Surrogate-model predictions

surrogate HSE06 run on hexagonal La2O3, Ga replacing a La atom paired with interstitial Cu finished: charge-conserving binding energy for Ga_La(-2) + Cu_i(0) → Ga_La–Cu_i(-2) = 0.89 eV